Machine-learning estimates, not calculations

baddeleyite (zirconium oxide), Zr-site K paired with Zr-site Ba | surrogate HSE06 hybrid DFT | association energy for E_F at the CBM (positive if bound): -0.38 eV